Machine-learning estimates, not calculations

{"compound": "trigonal TiTe2(0001)/monoclinic Ni3Sn4(100) interface", "method": "estimated r²SCAN+rVV10", "ideal work of separation [J m⁻²]": 1.18}
{"compound": "rock-salt ThSe(100)/rhombohedral KYS2(10-14) interface", "method": "estimated r²SCAN+rVV10", "remark": "this method failed a lab check: work of separation", "ideal work of separation [J m⁻²]": 1.07}
{"compound": "CsCl-type NdCd(110)/cubic SrMg(100) interface", "method": "estimated r²SCAN+rVV10", "ideal work of separation [J m⁻²]": 1.39}
{"compound": "fcc Au(110)/cubic ZnAl2O4(110) interface", "method": "estimated r²SCAN+rVV10", "remark": "this method failed a lab check: work of separation", "ideal work of separation [J m⁻²]": 0.93}
{"compound": "Pnma Ir2Si(001) on P-43m Cu3NbS4(110)", "method": "estimated r²SCAN+rVV10", "remark": "this method failed a lab check: work of separation", "ideal work of separation [J m⁻²]": 1.87}
{"compound": "Fm-3m NaI(100) on Fm-3m NaF(100)", "method": "estimated r²SCAN+rVV10", "ideal work of separation [J m⁻²]": 0.29}
{"compound": "Im-3m Fe(110) on Pnma HfSi(001)", "method": "estimated r²SCAN+rVV10", "ideal work of separation [J m⁻²]": 3.37}
{"compound": "cubic ScPt3(100)/tetragonal BaSrTi2O6(110) [perovskite (100)] interface", "method": "estimated r²SCAN+rVV10", "remark": "this method failed a lab check: work of separation", "ideal work of separation [J m⁻²]": 2.66}
{"compound": "Fm-3m Ir2P(111) on P-3m1 La2O3(0001)", "method": "estimated r²SCAN+rVV10", "remark": "this method failed a lab check: work of separation", "ideal work of separation [J m⁻²]": 1.44}
{"compound": "I4/mcm TiSb2(110) on Pm-3m YAg(110)", "method": "estimated r²SCAN+rVV10", "ideal work of separation [J m⁻²]": 2.13}
{"compound": "cubic ZrIr3(100)/tetragonal Nb3Si2(100) interface", "method": "estimated r²SCAN+rVV10", "ideal work of separation [J m⁻²]": 5.29}
{"compound": "Tl(0001)/BeAl2O4(100) interface", "method": "estimated r²SCAN+rVV10", "remark": "this method failed a lab check: a work of adhesion's change between two substrates", "ideal work of separation [J m⁻²]": 0.89}